Surrogate-model predictions for possibly hypothetical materials

Calculations on a neutral oxygen vacancy (V_O) in CaPtSiO5 [P-1, No. 2] (O-rich) with ML-DFT-r2SCAN yield a formation enthalpy of 2.40 eV.
Calculations on phosphorus incorporated on the sulfur sublattice (P_S) in Al4C2SeS [I-4, No. 82] with ML-DFT-HSE06 (remark: further charges may be stable) yield an acceptor level (-/0) above Ev of 0.74 eV.
Calculations on the lithium self-interstitial (Li_i) in LiCdP [P4/nmm, No. 129] (in the growth that favours it most) with ML-r2SCAN with HSE06 band edges (remark: further charges may be stable) yield a defect formation enthalpy with the Fermi energy at midgap of 0.81 eV.
With ML-r2SCAN+rVV10 with HSE06 band edges, we obtain for the CaSc2O4 (001) [Pnma]/MgMoN2 (0001) [P63/mmc] heterojunction a valence band step from MgMoN2 to CaSc2O4 of -4.55 eV.
Calculations on the Cd0.8125Mg0.1875Te/MgS0.375Te0.625 heterojunction on a (110) CdTe substrate with ML-HSE06 with spin–orbit coupling (remark: this method failed a lab check) yield a valence band step from MgS0.375Te0.625 to Cd0.8125Mg0.1875Te of 0.49 eV.
Calculations on amorphous As11Ge4Te76Se9 with ML-r2SCAN+rVV10 (remark: a learned potential made the glass) yield a Young's modulus (Y) of 18.6 GPa.
Calculations on amorphous Al2O3–SiO2–Sc2O3 (67.2 mol% Al2O3, 27.6 mol% SiO2, 5.2 mol% Sc2O3) with ML-DFT-r2SCAN (remark: a learned potential made the glass) yield a ΔE_form of -3.13 eV atom⁻¹.
With ML-HSEsol, we obtain for Cs4In4TaP7S28 [P1] an estimated E_gap of 2.70 eV.